La2ZnNiS5 in Cmc21, Zn and S on each other's sites, charge: 0
functional: ML-r²SCAN+rVV10
formation energy of a close antisite pair: 3.6 eV

LaIrGa in Pnma, Ga and Ir on each other's sites, charge: 0
functional: ML-DFT-r2SCAN
formation energy of a close antisite pair: 1.0 eV